Estimates, from a fitted model

Columns: ML-estimated unit-cell parameter a [Å]; ML-estimated atomic volume [Å³/atom]
H$_{10}$C$_6$AuF (P4$_1$, No. 76) | 9.41 9.79
Sc$_{0.6}$Er$_{1.4}$InNi$_2$ (P4/mbm, No. 127) | 7.49 18.87
Rb2Ge(BiS3)2 (P-3) | 7.93 28.3
Os$_4$P$_2$Zr (P4$_2$/mnm, No. 136) | 7.43 14.30
La$_{10}$S$_{19}$ (P4$_2$/n, No. 86) | 6.225 23.3
La$_3$Rh$_2$ (R$\bar{3}$, No. 148) | 10.14 26.4
Ba$_3$Bi$_2$TeO$_5$ (P4/mmm, No. 123) | 4.530 22.3
Gd$_2$PdO$_4$ (P4/ncc, No. 130) | 4.781 13.55
Ba$_{13}$B$_6$H$_8$N$_{12}$ (P6$_3$/m, No. 176) | 6.35 18.62
La$_2$GdClO$_4$ (P4/mmm, No. 123) | 4.048 17.65
Mn$_3$Sb$_{0.2}$Bi$_{0.8}$N$_{0.91}$ (P4/mmm, No. 123) | 4.150 14.79
Ta$_{0.95}$Nb$_{0.05}$N$_{0.8}$ (Fm$\bar{3}$m, No. 225) | 6.70 11.51
YSi$_2$Ni$_{0.12}$Os$_{1.88}$ (I4/mmm, No. 139) | 4.088 16.42
TiCo$_7$ (Fm$\bar{3}$m, No. 225) | 6.071 11.54
Sn$_4$BMg$_6$ (P6$_3$/mmc, No. 194) | 6.94 22.8
CeAlS (I4$_1$md, No. 109) | 4.810 22.6
LaGa0.8Si1.2 (I41/amd) | 4.277 22.3
Zr$_{0.97}$Ti$_{0.03}$ (P6$_3$/mmc, No. 194) | 3.353 23.2
CaInB4 (F-43m) | 4.864 11.82
Mg$_9$Pd (Fm$\bar{3}$m, No. 225) | 9.80 21.5
Fe$_{0.25}$Mn$_{0.25}$Cd$_{0.25}$In$_{0.0425}$Y$_{0.1275}$AsSe$_3$ (R$\bar{3}$, No. 148) | 9.85 25.1
Li$_2$Fe$_2$Te$_3$O$_{12}$ (P2$_1$3, No. 198) | 5.562 11.26
AlEu$_3$ (Pm$\bar{3}$m, No. 221) | 5.294 36.0
SmMn$_2$Ge$_{1.84}$Si$_{0.16}$ (I4/mmm, No. 139) | 4.075 17.85